# A fitted model's guesses for real and hypothetical materials (not calculations)

ZnO(101̄0) with a VAu₂ overlayer; ML-r2SCAN with HSE06 band edges (remark: this method failed a lab check); E_c − E_F at the interface -0.15 eV